Estimates for ideal, clean interfaces

ML-estimated r2SCAN+rVV10 run on hexagonal Re(0001)/cubic ScPt3(111) junction finished: W_sep = 5.11 J/m^2
ML-estimated r2SCAN+rVV10 run on Pnma Pt3Ge2(001) on I4/mmm TiAl3(101) finished: W_sep = 2.88 J/m^2
ML-estimated r2SCAN+rVV10 run on orthorhombic Ru4Si3(001)/β′-NbRu(111) junction finished: W_sep = 5.28 J/m^2
ML-estimated r2SCAN+rVV10 run on bcc Nb(110)/cubic AlAs(111)A junction (remark: this method failed a lab check: work of separation) finished: W_sep = 2.73 J/m^2
ML-estimated r2SCAN+rVV10 run on Fm-3m TiN(100) on Fm-3m NdS(100) finished: W_sep = 1.13 J/m^2
ML-estimated r2SCAN+rVV10 run on orthorhombic Ir2Si(001)/orthorhombic antiperovskite Ba3GeO(010) junction (remark: this method failed a lab check: work of separation) finished: W_sep = 1.69 J/m^2
ML-estimated r2SCAN+rVV10 run on hexagonal MgB2(10-10)/monoclinic Sr2B2O5(001) junction (remark: this method failed a lab check: work of separation) finished: W_sep = 1.48 J/m^2
ML-estimated r2SCAN+rVV10 run on fcc Pd(110)/cubic Ca(100) junction finished: W_sep = 3.74 J/m^2